compound & symmetry & system & theory & result \\
\hline
H-terminated diamond(001) contacted by Ru$_{2}$B$_{3}$ & - & - & ML-r²SCAN & interfacial energy per unit area (γ$_{int}$) 2.58 J/m^2 \\
Sm$_{2}$Y$_{2}$Sc$_{3}$S$_{9}$ (samarium yttrium scandium sulfide) & #6 & (010) surface plane & ML-BEEF-vdW, on RPBE's structures & ΔE$_{ads}$ of H* (DFT, BEEF-vdW) -0.62 eV \\